ML estimates for materials that may not exist (not calculations):

At the ML-r²SCAN+rVV10 level, the BaGeF6(01-12)/Ge(111) interface shows an interface dipole potential step ΔV of -0.38 eV.
At the ML-r²SCAN+rVV10 level, the CaNb2O6(100)/BaMg2Bi2(0001) interface shows an interface dipole potential step ΔV of -3.03 eV.
At the ML-r²SCAN+rVV10 level, the TaB2(0001)/ZnGa2Se4(100) interface shows an interface dipole potential step ΔV of -0.79 eV.
At the ML-r²SCAN+rVV10 level, the Nb(100)/cubic CdS(100) interface shows an interface dipole potential step ΔV of -1.67 eV.
At the ML-r²SCAN+rVV10 level, the NiGe(101)/Bi2In4S9(001) interface shows an interface dipole potential step ΔV of 0.07 eV.
According to ML-r²SCAN+rVV10, the PbSe(110)/ScAlO3(001) interface has an interface dipole potential step ΔV of -0.33 eV.
At the ML-r²SCAN+rVV10 level, the Th3N4(0001)/SrTiO3(100) interface shows an interface dipole potential step ΔV of -0.37 eV.
At the ML-r²SCAN+rVV10 level, the cubic ZnS(100)/HfS2(0001) interface shows an interface dipole potential step ΔV of 0.46 eV.